At the ML-DFT (r2SCAN) level, ScZr3Al8 [P3m1] shows a N(EF) with SOC of 0.430 per eV per atom.
According to ML-r2SCAN+U, Ti3ErO7 [Pca2_1] has a zero-point energy (ZPE) of 68.6 meV atom⁻¹.